A fitted model's guesses for real and hypothetical materials (not first-principles results).

When Sr2MnGa2O6 (C2/m) is calculated with ML-r2SCAN+U, the hole effective mass is 10.0 m_e.
When bilayer O2CSe2 is calculated with ML-r2SCAN+rVV10 (remark: this method failed a lab check), the W$_{sep}$ is 0.228 J m-2.
When Cu(NH$_2$)F (I4mm) is calculated with ML-TASK, the predicted band gap is 1.57 eV.
We ran ML-r2SCAN+rVV10 on KTaTe$_2$ (P2$_1$/m) and found that its rigidity modulus is 23.8 GPa.
When crystalline Ti$_3$Ir/amorphous HfO$_2$ is calculated with ML-r2SCAN meta-GGA (remark: a learned potential made the glass), the work of adhesion W$_{ad}$ for rigid separation is 4.31 J m-2.
We ran ML-r2SCAN meta-GGA on MgHfN$_2$ (R-3m) (calculated at 300 K) and found that its isotope-pure lattice thermal conductivity (LTC) is 18.0 W/m·K.
When ML α-In$_2$Se$_3$ (tetrahedral In down) in contact with Ti (0001) is calculated with ML-r2SCAN+rVV10, the work of adhesion W$_{adh}$ for rigid separation is 6.12 J m-2.
When the Na$_5$Rh$_5$Al$_8$O$_{24}$ (100) surface (Amm2) is calculated with ML-r2SCAN meta-GGA, the electron work function is 3.59 eV.
We ran ML-r2SCAN+rVV10 with HSE06 band edges on substitutional Li on the Zn site in Zn$_2$TeSe (Cm) (defect formation energy minimized over growth conditions) (remark: further charges may be stable) and found that its defect formation energy E^f for a mid-gap Fermi level is -0.08 eV.
We ran ML-r2SCAN+rVV10 with HSE06 band edges on the cubic NaCl (100)/pyrochlore Ca$_2$Nb$_2$O$_7$ (110) heterojunction and found that its valence band step from the substrate to the film is -1.56 eV.
When a ZnCdTe (81.25% Zn)/HgTe heterostructure, strained to ZnTe (001) is calculated with ML-HSE06+SOC (remark: this method failed a lab check), the conduction band step from the first layer to the second layer is -1.30 eV.
When Ba$_4$TaP$_4$ (P4$_2$/nmc) is calculated with ML-r2SCAN+rVV10, the predicted band gap is 0.00 eV.
We ran ML-r2SCAN meta-GGA on Nd2Co3Li (P-3m1) (remark: without LO-TO splitting) and found that its top zone-centre optical mode is 326 cm⁻¹.
We ran ML-r2SCAN meta-GGA on Ta$_{14}$NbW (Cmmm) and found that its bare plasma frequency ω$_{pl}$ is 6.89 eV.
When the CaRh (211) surface (Pm-3m) is calculated with ML-DFT-LDA, the electron work function is 3.13 eV.
We ran ML-r2SCAN meta-GGA on the Pt$_2$Ag$_5$ (11-2) surface (C2/m) and found that its electron work function is 4.74 eV.
When Dy$_4$NbO$_8$ (C2/m) is calculated with ML-r2SCAN meta-GGA, the effective mass of electrons is 3.9 m_e.
We ran ML-r2SCAN+rVV10 with HSE06 band edges on the tetragonal CdGeAs$_2$ (100)/monoclinic Ga$_2$O$_3$ (100) heterojunction and found that its valence band step from the substrate to the film is 3.48 eV.
We ran ML-r2SCAN0 on brüggenite (Ca(IO$_3$)$_2$·H$_2$O) and found that its static relative permittivity is 7.5.
We ran ML-HSE06+SOC on an InGaAs (31.25% In)/HgZnSe (6.25% Hg) heterostructure, strained to GaAs (001) (remark: this method failed a lab check) and found that its conduction band step from the first layer to the second layer is 0.29 eV.
We ran ML-HSE06+SOC on an In$_{0.5625}$Al$_{0.3125}$Ga$_{0.125}$As/InAs heterostructure, strained to In$_{0.25}$Ga$_{0.75}$As (001) (remark: this method failed a lab check) and found that its valence band step from the second layer to the first layer is -0.30 eV.
We ran ML-r2SCAN+rVV10 with HSE06 band edges on the trigonal HfS$_2$ (0001)/tetragonal AlInAs$_2$ (001) [zincblende (100)] heterojunction and found that its valence band step from the substrate to the film is -1.44 eV.
When P-3m1 Pr2O2Se(0001) on Pnma SnS(100) is calculated with ML-r2SCAN+rVV10 with HSE06 band edges (remark: 4f levels left out), the valence band step from the substrate to the film is -0.72 eV.
When substitutional Zr on the Tm site in SrTm$_2$O$_4$ (Cmcm) is calculated with ML-HSE06 hybrid DFT (remark: further charges may be stable; 4f levels left out), the ε(1+/0) − E$_v$ is 4.47 eV.